All results below come from a machine-learned surrogate that estimates what the named method would give; none is a calculation or measurement. Some random noise has been added.

With ML-predicted r2SCAN, the relaxed film-substrate work of separation for the Ta(110)-on-C-ended antiperovskite-type Ti3AlC(111) interface carrying H at 6.7 atoms per nm² (remark: not checked against measurements) is 4.3 J/m².
Within the ML-predicted r2SCAN approximation, the relaxed separation work (lower of the values for leaving the impurity on the film or on the substrate) for a layer of Ga(010) on a substrate of ZrO2(110) (polar orthorhombic hafnia structure) with 10.8 B atoms per square nanometre sandwiched between them (remark: not checked against measurements) takes the value 1.10 J/m2.
We consider a film of Cr(110) on N-ended ε-TaN-type TaN(11-21) with a sheet density of 4.3e14 Al atoms per cm² at the interface (remark: not checked against measurements), for which the ML-predicted r2SCAN interfacial work of separation is 2.9 J/m².
The ML-predicted r2SCAN+rVV10 functional places the film-substrate work of separation (including relaxation, with the impurity remaining on the surface where it is more stable) for CoAl(110) deposited over 12.4 atoms/nm² of H on rhombohedral MoB2-type MoB2(01-12) (remark: this method has passed no lab check, and failed one on pairs that react) at about 2.42 J/m².
[ML-predicted r2SCAN] The relaxed separation work for the Au(001)/B-ended aluminium diboride-type NbB2(0001) interface with a sheet density of 1.4e15 O atoms per cm² (remark: not checked against measurements) is about 0.01 J/m2.
Question: For the Ag(001)-on-SnO2(110) (rutile structure) interface carrying C at 11.6 atoms per nm² (remark: not checked against measurements), what is the work of adhesion (energy per area to part the interface into relaxed surfaces, leaving the impurity where the energy is lower) in ML-predicted r2SCAN? Answer: 0.2 J/m2.
The ML-predicted r2SCAN relaxed interfacial work of separation for Mo(110) on SiO2(100) (rutile structure) with N at 0.60 monolayer coverage between them (remark: not checked against measurements) is 0.4 J/m².
